ML-HSE06 hybrid DFT gives Ge1 Mg2 Sb4 Si1 [I-4, No. 82] a clamped-ion dielectric permittivity ε(∞) of 11.2.
ML-HSE06 hybrid DFT predicts that Cu1 Na1 O1 [I4/mmm, No. 139] has a clamped-ion dielectric permittivity ε(∞) of 3.72.
ML-PBE0 gives yttrium oxytungstate [P4₂/mnm, No. 136] a clamped-ion dielectric permittivity ε(∞) of 4.09.
ML-HSE06 hybrid DFT gives niobium(V) oxide [P2₁2₁2, No. 18] a clamped-ion dielectric permittivity ε(∞) of 4.79.
ML-r²SCAN and r²SCAN+rVV10 predicts that Ca2 O1 Te1 [P4/nmm, No. 129] has a clamped-ion dielectric permittivity ε(∞) of 5.12.
ML-HSE06, on the structure from r²SCAN+U predicts that orthorhombic SrCuO₂ has a clamped-ion dielectric permittivity ε(∞) of 4.15.
ML-r2SCAN meta-GGA predicts that KMg3Si3B19 [P4mm] has an ε∞ (r2SCAN) of 8.0.
ML-HSE06 hybrid DFT gives As2 Ba1 Ca1 O7 [P-1, No. 2] a clamped-ion dielectric permittivity ε(∞) of 2.88.
ML-r2SCAN meta-GGA predicts that TiMnPtAl [F-43m] has a clamped-ion dielectric permittivity ε(∞) of 27.1.
ML-HSE06 hybrid DFT predicts that Mg1 O4 Sc2 [I4₁/a, No. 88] has a clamped-ion dielectric permittivity ε(∞) of 3.59.
ML-HSE06 hybrid DFT gives Ba7 P4 Sb2 Si1 [P-43n, No. 218] a clamped-ion dielectric permittivity ε(∞) of 8.5.
ML-r²SCAN and r²SCAN+rVV10 predicts that S2 Sb2 Se1 [R3m, No. 160] has a clamped-ion dielectric permittivity ε(∞) of 18.2.
ML-r2SCAN meta-GGA predicts that C₂₁H₃₀AgF₆Sb [R3, No. 146] has an ε∞ (r2SCAN) of 2.48.
ML-HSE06 hybrid DFT predicts that Na2 Ni1 S1 Se1 [Cmc2₁, No. 36] has a clamped-ion dielectric permittivity ε(∞) of 5.23.
ML-r2SCAN meta-GGA gives Lu2TeO6 [P42/mnm] an ε∞ (r2SCAN) of 3.85.
ML-HSE06 hybrid DFT gives Na1 Se2 Tb1 [I4₁/amd, No. 141] a clamped-ion dielectric permittivity ε(∞) of 5.63.
ML-r2SCAN meta-GGA gives Br10 Li1 Sn2 Tl3 [P2₁/c, No. 14] an ε∞ (r2SCAN) of 4.66.
ML-HSE06 hybrid DFT gives Be1 Ca2 N4 W1 [Pmn2₁, No. 31] a clamped-ion dielectric permittivity ε(∞) of 4.87.
ML-r2SCAN meta-GGA gives CWO5 [C2/m] an ε∞ (r2SCAN) of 4.00.
ML-HSEsol predicts that Mg2Ge2N3P [C2] has a clamped-ion dielectric permittivity ε(∞) of 5.45.
ML-r²SCAN and r²SCAN+rVV10 predicts that ZnH₂₂C₂₇N₆O₆ [C2, No. 5] has a clamped-ion dielectric permittivity ε(∞) of 2.83.
ML-HSE06 hybrid DFT gives Al1 N5 Ni2 Zr2 [Pc, No. 7] a clamped-ion dielectric permittivity ε(∞) of 8.4.
ML-r²SCAN+U and HSE06 predicts that delafossite cuprous chromite has a clamped-ion dielectric permittivity ε(∞) of 5.64.
ML-HSE06 hybrid DFT predicts that As2 Be1 Co2 O8 [P2₁/c, No. 14] has a clamped-ion dielectric permittivity ε(∞) of 3.11.
ML-r²SCAN+U and HSE06 predicts that Cs2Fe2CuAgF12 [P21] has a clamped-ion dielectric permittivity ε(∞) of 2.62.
ML-HSE06 hybrid DFT predicts that Cs1 La1 S2 [P6₃/mmc, No. 194] has a clamped-ion dielectric permittivity ε(∞) of 4.37.
ML-HSE06 hybrid DFT gives F9 O6 Ru1 Tl2 V3 [Imma, No. 74] a clamped-ion dielectric permittivity ε(∞) of 3.61.
ML-r2SCAN meta-GGA gives Mg8TeSe2S5 [P-42m] an ε∞ (r2SCAN) of 4.09.
ML-HSE06 hybrid DFT gives In2 O5 [Cc, No. 9] a clamped-ion dielectric permittivity ε(∞) of 3.76.
ML-HSE06 hybrid DFT predicts that Rb3ReO5 [P21/c] has a clamped-ion dielectric permittivity ε(∞) of 2.78.
ML-HSE06 hybrid DFT gives magnesium fluorosilicate [R-3, No. 148] a clamped-ion dielectric permittivity ε(∞) of 1.88.
ML-r2SCAN meta-GGA gives Cl14 F2 K8 Pb3 Sn1 [Pm, No. 6] an ε∞ (r2SCAN) of 2.96.